Machine-learning estimates (not first-principles results)

orthorhombic MgIn₂SnN₄ (Ama2), temperature: 300 K / ML-DFT (r2SCAN) / lattice thermal conductivity 47 W/(m K)